Estimated by a model fitted to DFT

compound, functional, remark, result
R-3m Sr2NI(0001) on Fm-3m Tl2PtCl6(111), ML-predicted r²SCAN+rVV10, -, work per unit area to separate the interface into two free surfaces 0.18 J/m^2
lanthanum copper oxysulfide (001) (P4/nmm) deposited on calcium stannate (0001) (R-3), ML-predicted r²SCAN+rVV10, -, work per unit area to separate the interface into two free surfaces 1.14 J/m^2
palladium(111)/tungsten disilicide (001), ML-predicted r²SCAN+rVV10, "this method has passed no lab check, and failed one on pairs that react", reversible work per unit area to separate the interface into two free surfaces 4.82 J/m^2
P63/mmc Ti(0001) on R-3m YOF(01-12), ML-predicted r²SCAN+rVV10, this method failed a lab check: work of separation, work per unit area to separate the interface into two free surfaces 1.66 J/m^2
Ca3SnO(110) (Pm-3m) deposited on Ca3PN(110) (Pm-3m), ML-predicted r²SCAN+rVV10, -, work per unit area to separate the interface into two free surfaces 2.04 J/m^2
HfRu(110) (Pm-3m) deposited on ScPt(110) (Pm-3m), ML-predicted r²SCAN+rVV10, -, work per unit area to separate the interface into two free surfaces 4.19 J/m^2
niobium arsenide (001) (I4_1md) deposited on dysprosium chloride (001) (Cmcm), ML-predicted r²SCAN+rVV10, this method failed a lab check: work of separation, work per unit area to separate the interface into two free surfaces 1.11 J/m^2
Y2BiO2(103) (I4/mmm) deposited on indium monotelluride (111) (Fm-3m), ML-predicted r²SCAN+rVV10, -, work per unit area to separate the interface into two free surfaces 0.77 J/m^2
P4/nmm TaMoN(001) on Fm-3m Rh(100), ML-predicted r²SCAN+rVV10, -, work per unit area to separate the interface into two free surfaces 3.1 J/m^2
molybdenum ditelluride (001) (P2_1/m) deposited on Hf2Ge(211) (I4/mcm), ML-predicted r²SCAN+rVV10, -, work per unit area to separate the interface into two free surfaces 1.18 J/m^2
FeCo(110) (Pm-3m) deposited on niobium disilicide (10-10) (P6_222), ML-predicted r²SCAN+rVV10, -, work per unit area to separate the interface into two free surfaces 4.08 J/m^2
P42/nmc ZrO2(100) on I23 Bi12SiO20(110), ML-predicted r²SCAN+rVV10, -, work per unit area to separate the interface into two free surfaces 1.47 J/m^2
SrHg(111) (Pm-3m) deposited on platinum ditelluride (0001) (P-3m1), ML-predicted r²SCAN+rVV10, -, work per unit area to separate the interface into two free surfaces 1.15 J/m^2
palladium(001)/Hf-terminated strontium hafnate (010), ML-predicted r²SCAN+rVV10, this method failed a lab check: a work of adhesion's change between two substrates, reversible work per unit area to separate the interface into two free surfaces 1.49 J/m^2
tin(110) (I4_1/amd) deposited on erbium arsenide (100) (Fm-3m), ML-predicted r²SCAN+rVV10, -, work per unit area to separate the interface into two free surfaces 0.88 J/m^2
erbium arsenide (100) (Fm-3m) deposited on Pd13Te3(100) (Fd-3m), ML-predicted r²SCAN+rVV10, -, work per unit area to separate the interface into two free surfaces 2.19 J/m^2
cadmium diarsenide (110) (I4_122) deposited on germanium dioxide (10-10) (P3_121), ML-predicted r²SCAN+rVV10, -, work per unit area to separate the interface into two free surfaces 1.1 J/m^2
strontium(111)/La-terminated lanthanum oxyorthosilicate (010), ML-predicted r²SCAN+rVV10, this method failed a lab check: a work of adhesion's change between two substrates, reversible work per unit area to separate the interface into two free surfaces 0.76 J/m^2
titanium hydride (101) (I4/mmm) deposited on Ir3Si(110) (I4/mcm), ML-predicted r²SCAN+rVV10, -, work per unit area to separate the interface into two free surfaces 4.04 J/m^2
P4mm BaTiO3(110) on P-3m1 BaMg2As2(0001), ML-predicted r²SCAN+rVV10, -, work per unit area to separate the interface into two free surfaces 0.97 J/m^2
Fm-3m ThSe(100) on I4/mmm MoSi2(101), ML-predicted r²SCAN+rVV10, -, work per unit area to separate the interface into two free surfaces 2.43 J/m^2
Cmcm Pd3S(001) on P-3m1 HfSe2(0001), ML-predicted r²SCAN+rVV10, this method failed a lab check: work of separation, work per unit area to separate the interface into two free surfaces 1.06 J/m^2
Cmcm BaPd(010) on F-43m AgI(110), ML-predicted r²SCAN+rVV10, this method failed a lab check: work of separation, work per unit area to separate the interface into two free surfaces 1.08 J/m^2
ScPt3(100) (Pm-3m) deposited on SmRh(100) (Pm-3m), ML-predicted r²SCAN+rVV10, -, work per unit area to separate the interface into two free surfaces 4.2 J/m^2